Within ML-r2SCAN, IrAl(BO3)2 (R-3) is found to have a r2SCAN gap without the coupling of 2.9 eV. a Li(100)/hexagonal Co(10-10) junction was studied in ML-r²SCAN+rVV10, where its contact potential equals -1.8 eV. Ta4V3PC5 (I4/mmm, #139) was studied in ML-r2SCAN, where its interband ε2 (3 eV) equals 13. Within ML-r²SCAN with HSE06's shift, a-Zr0.59Al0.24Hf0.17O1.88 (remark: a learned potential made the glass; this method failed a lab check) is found to have a refractive index at 633 nm of 2.08.